Output of a DFT surrogate for real and hypothetical materials

ML-r²SCAN with HSE06 band edges gives an O vacancy in NaScMo2O8 [P-3m1] (at the chemical potential limit most favorable to the defect) (remark: further charges may be stable) a formation energy with Fermi level in mid gap of 0.80 eV.

ML-r²SCAN with HSE06 band edges predicts that a Si vacancy in Sr2CdSi3As3P3 [P-1] (at the chemical potential limit most favorable to the defect) (remark: further charges may be stable) has a formation energy with Fermi level in mid gap of 1.50 eV.

an ML model of the study of a defect (r²SCAN+rVV10, against HSE06's band edges, with one trapped carrier's self-interaction removed) gives F replacing O in Sn3Ta2O8 [C2/c] (remark: further charges may be stable) a defect's formation energy in mid-gap, under the growth that favours it of 0.21 eV.

an ML model of the study of a defect (r²SCAN, against HSE06's band edges) predicts that interstitial Au in Ac2AlTiO5N [I4mm] (remark: further charges may be stable) has a defect's formation energy in mid-gap, under the growth that favours it of 8.00 eV.

ML-r²SCAN+rVV10 with HSE06 band edges predicts that an O antisite on the As site in Sr4As2O [I4/mmm] (at the chemical potential limit most favorable to the defect) (remark: further charges may be stable) has a formation energy with Fermi level in mid gap of 1.41 eV.

an ML model of the study of a defect (r²SCAN, against HSE06's band edges) gives interstitial H in CdSe [F-43m] (remark: further charges may be stable) a defect's formation energy in mid-gap, under the growth that favours it of 1.34 eV.

an ML model of the study of a defect (r²SCAN+rVV10, against HSE06's band edges) gives interstitial H in CdBeSn2Sb4 [I-4] (remark: further charges may be stable) a defect's formation energy in mid-gap, under the growth that favours it of 1.75 eV.

ML-r²SCAN with HSE06 band edges predicts that a Mo antisite on the S site in SrTeMoS6 [P3m1] (at the chemical potential limit most favorable to the defect) (remark: further charges may be stable) has a formation energy with Fermi level in mid gap of 4.50 eV.

ML-r²SCAN+rVV10 with HSE06 band edges gives Si replacing Ga in CuGaTeSe [Cc] (at the chemical potential limit most favorable to the defect) (remark: further charges may be stable) a formation energy with Fermi level in mid gap of 0.83 eV.

ML-r²SCAN with HSE06 band edges gives Cu vacancy in CuGaS2 [I-42d] (in the growth that favours it most) (remark: further charges may be stable) a formation energy with Fermi level in mid gap of -0.42 eV.

ML-r²SCAN with HSE06 band edges predicts that Si replacing Ga in ordered Sc0.25Ga0.75N [Cm] (at the chemical potential limit most favorable to the defect) (remark: further charges may be stable) has a formation energy with Fermi level in mid gap of -0.81 eV.

ML-r²SCAN with HSE06 band edges predicts that an O self-interstitial in Mn2OTe [I-42d] (at the chemical potential limit most favorable to the defect) (remark: further charges may be stable) has a formation energy with Fermi level in mid gap of 1.03 eV.